Estimated by a model fitted to DFT

{"formula": "4H-SiC", "case": "V_Si vacancy beside a Si_C substitution", "xc": "ML-estimated HSE06", "pair binding energy at total charge -1 [eV]": 2.44}
{"formula": "cubic diamond (C)", "case": "F atom at an interstitial site beside Be in place of one C atom", "xc": "surrogate HSE06", "binding energy of the -1 complex [eV]": 2.65}
{"formula": "α-Al2O3", "sg": "R-3c", "case": "first-neighbour pair formed by a single Nb atom replacing Al and one Y atom in place of a host Al atom", "xc": "ML-HSE06", "energy gain upon Nb_Al(-1) + Y_Al(0) → Nb_Al–Y_Al(-1) [eV]": 0.52}
{"formula": "sinoite (Si2N2O)", "case": "vacant N site and interstitial O side by side", "xc": "estimated HSE06", "binding energy (positive if they attract) (v_N(-1) + O_i(-2) → v_N–O_i(-3)) [eV]": -0.25}
{"formula": "rutile TiO2", "sg": "P42/mnm", "case": "1NN complex of C on the Ti sublattice with substitutional Sr on the Ti site", "xc": "surrogate HSE06", "binding energy of the neutral pair [eV]": 1.31}
{"formula": "ferroelectric orthorhombic HfO2", "case": "complex of nitrogen replacing an oxygen atom and a vacancy on the oxygen site", "xc": "surrogate HSE06", "binding energy of the complex formed via N_O(+3) + v_O(+2) → N_O–v_O(+5) [eV]": -0.38}
{"formula": "zinc-blende ZnS", "case": "Mn on the Zn sublattice in the first coordination shell of Si at a site normally held by S", "xc": "ML-estimated HSE06", "binding energy of the 0 complex [eV]": 0.74}
{"formula": "wurtzite AlN", "sg": "P63mc", "case": "nearest-neighbour configuration of one Na atom in an interstitial position and the Zr_Al substitutional defect", "xc": "ML-HSE06", "binding energy (positive if they attract) (Zr_Al(-1) + Na_i(+1) + e⁻ → Zr_Al–Na_i(-1)) [eV]": 1.44}
{"formula": "InGaZnO4", "sg": "P2/m", "case": "Na_In-Ti_Ga pair, an ordered alloy", "xc": "ML-estimated HSE06", "binding energy with the Fermi level at mid-gap [eV]": 0.78}
{"formula": "bixbyite In2O3", "sg": "Ia-3", "case": "H_i defect immediately neighbouring Fe on the In sublattice", "xc": "ML-predicted HSE06", "binding energy for E_F pinned at mid-gap [eV]": 0.13}
{"formula": "BN", "sg": "F-43m", "case": "nearest-neighbor pair of a beryllium atom at an interstitial site and silicon in place of one boron atom", "xc": "ML-estimated HSE06", "pair binding energy for a Fermi level at mid-gap [eV]": -1.28}
{"formula": "beta-Ga2O3", "sg": "C2/m", "case": "Sn on Ga's site next to W on Ga's site", "xc": "estimated HSE06", "charge-conserving binding energy for Sn_Ga(+1) + W_Ga(0) → Sn_Ga–W_Ga(+1) [eV]": -0.06}